A machine-learned model estimated all of the following values to approximate the stated functional; they are not calculations or measurements. Some random noise has been added.

Method: ML-HSE06; property: pair binding energy; structure: Li substituting for Ge adjacent to the Mn_i defect in Ge (remark: all defects neutral); value: about 2.8 eV.
ML-r2SCAN+rVV10 predicts the relaxed separation work (lower of the values for leaving the impurity on the film or on the substrate) for Mo(110) on Nb2O5(111) (B-type pentoxide structure) with Si at 11.9 atoms per nm² where the two meet (remark: this method failed a lab check: a work of adhesion's change between two substrates) to be 1.1 J/m2.
The interfacial segregation energy (energy at the preferred interface site, taking the semiconductor interior as zero) for S at an interstitial site at the junction of NiGe and SiGe(001) (remark: an idealized interface), according to ML-r2SCAN, is -2.9 eV.
When the Au(111)/Nb-ended NbB2(0001) (aluminium diboride structure) interface with a sheet density of 1.3e15 C atoms per cm² (remark: not checked against measurements) is treated with ML-r2SCAN, the work of adhesion (energy per area to part the interface into relaxed surfaces, leaving the impurity where the energy is lower) is 0.9 J/m².
At the ML-r2SCAN level, the relaxed film-substrate work of separation for Sb(0001) in contact with CuAl2-type Ta2Si(101) across an interface containing O at 1/2 monolayer coverage (remark: not checked against measurements) is 0.9 J/m².
Entry for the TiN(001)/Al-ended 211 MAX-type Ti2AlC(0001) interface with 6.2 atoms of H per square nanometre (remark: this method has passed no lab check, and failed one on pairs that react): ML-r2SCAN+rVV10 interfacial work of separation = about 1.13 J/m2.
As for an empty Sn lattice site directly beside one La atom in place of a host Sn atom in litharge-type SnO (remark: all defects neutral), the pairwise binding energy with ML-HSE06 comes out at about 0.25 eV.
ML-r2SCAN+rVV10 | Ag(001) on Si-ended A15-type V3Si(111) with an amount of C equivalent to 1/4 ML where the two meet (remark: this method has passed no lab check, and failed one on pairs that react) | relaxed work of adhesion | 1.87 J/m2
Modelling an extra Hf atom between lattice sites where TiNi2Ga (relaxed from COD 1522461) meets Si(001) (remark: an idealized interface) with ML-r2SCAN, one finds that the minimum segregation energy (interface minus semiconductor interior, at the most favourable site) is -2.14 eV.
Method: ML-r2SCAN; property: segregation energy (minimum dopant energy over interface sites minus its energy within the semiconductor); structure: a single Sc interstitial where Er5Si3 (Mn5Si3 type) meets Ge(111) (remark: an idealized interface); value: about -1.6 eV.
Applied to the Ba(110)/tungsten carbide-type MoC(10-10) junction incorporating B at an areal density of 8.5 nm^-2 (remark: this method has passed no lab check, and failed one on pairs that react), ML-r2SCAN+rVV10 gives the film-substrate work of separation (including relaxation, with the impurity remaining on the surface where it is more stable) as 2.7 J/m2.
The value we adopt for the ML-r2SCAN film-substrate work of separation (including relaxation, with the impurity remaining on the surface where it is more stable) of NiAl(110) on N-ended ε-TaN-type TaN(11-21) with O at 0.83 monolayer coverage where the two meet (remark: not checked against measurements) is 2.03 J/m².
Entry for a single Sb atom replacing F paired with the O_i defect at nearest-neighbour distance in CaF2: ML-HSE06 binding energy (cost of moving the two defects far apart, all species neutral) = 5.09 eV.
With exchange and correlation described by ML-r2SCAN+rVV10, the impurity-modified work of separation for the Sn(100)/WB(110) (α-MoB structure) interface after the addition of Mg at an areal density of 2.7 nm^-2 (remark: this method has passed no lab check, and failed one on pairs that react) is 1.54 J/m2.
The relaxed work of separation (cost per unit area of detaching the film, with the impurity on the more favourable face) for the interface between Mo(110) and SiO2(100) (rutile structure) containing 10.5 atoms/nm² of Cl (remark: not checked against measurements), according to ML-r2SCAN, is 0.3 J/m².
ML-r2SCAN puts the segregation energy per atom (most stable interface position minus a position inside the semiconductor) for an interstitial Co atom sitting between the Be film and the Si(110) surface (remark: an idealized interface) at -2.0 eV.
The value we adopt for the ML-r2SCAN solute segregation energy (energy with the dopant at its preferred interface site less that with it in the semiconductor) of the Sc interstitial at the SrSi/Ge(001) interface (remark: an idealized interface) is -1.45 eV.
Applied to CaSi on Ge(110) with the Be_Ge substitutional defect at the interface (remark: an idealized interface), ML-r2SCAN gives the dopant segregation energy (best interface site relative to the semiconductor interior, negative if the interface is preferred) as about -0.4 eV.
